{"compound": "Al9Sb5Te6", "space_group": "Pmm2, no. 25", "method": "ML-r2SCAN+rVV10", "bulk modulus [GPa]": 38}
{"compound": "Sc5SnSi2", "space_group": "I4/mcm, no. 140", "method": "ML-DFT-r2SCAN", "predicted band gap [eV]": 0.0}
{"compound": "HgMn2As2", "space_group": "P-3m1, no. 164", "system": "Hg and Mn on each other's sites, charge: 0", "method": "ML-DFT-r2SCAN", "energy to exchange two nearby atoms [eV]": 1.0}
{"compound": "Th4AlIn3Cu3Pd", "space_group": "R-3, no. 148", "system": "(01-12) face", "method": "ML-DFT-r2SCAN", "work function [eV]": 3.6}
{"compound": "Hf2Co3Si4", "space_group": "Pbcn", "method": "ML-DFT-r2SCAN", "plasma frequency [eV]": 2.2}
{"compound": "Ni3Nb", "space_group": "Pnma, no. 62", "method": "ML-DFT-r2SCAN", "phonon-limited resistivity at 300 K [μΩ cm]": 30}
{"compound": "TbTeF", "space_group": "P4/nmm, no. 129", "system": "absolute temperature 300 K", "method": "ML-DFT-r2SCAN", "isotopically pure lattice thermal conductivity [W/(m K)]": 3}
{"compound": "Zn (0001)/HfSi2 (101)", "method": "ML-r2SCAN+rVV10", "remark": "this method failed a lab check", "work of separation [J/m²]": 1.6}
{"compound": "Co2BiTe4", "space_group": "Imma, no. 74", "method": "ML-DFT-r2SCAN", "plasma frequency [eV]": 2.2}
{"compound": "Fm-3m CsF (100) grown on P-4m2 AlGaAs2 (112) [zincblende (110)], coincidence cell 3", "method": "ML-r2SCAN+rVV10 with HSE06 band edges", "valence offset (film less substrate) [eV]": -1.8}
{"compound": "SrMg2(PO4)2", "space_group": "P-1, no. 2", "method": "ML-DFT-HSE06", "electronic permittivity": 2.4}
{"compound": "AlGaN2 (000-1) with a CoGa overlayer", "method": "ML-DFT-r2SCAN", "interface energy [J/m²]": 1.7}
{"compound": "Cd2AlPS2", "space_group": "Pmn21", "method": "ML-DFT-HSE06", "energy of formation [eV/atom]": -0.8}
{"compound": "CaZn4Se5", "space_group": "C2/m, no. 12", "method": "ML-DD-r2SCANH with spin-orbit coupling", "predicted band gap [eV]": 2.5}
{"compound": "a-Ge–Si–As–Se (38 at.% Ge, 12 at.% Si, 13 at.% As and 37 at.% Se)", "method": "an ML model of a learned potential", "density [g/cm³]": 4.3}
{"compound": "LaPd2Pb", "space_group": "P6_3/mmc, no. 194", "system": "(10-12) face", "method": "ML-RPBE", "adsorption energy of C by RPBE [eV]": 3.1}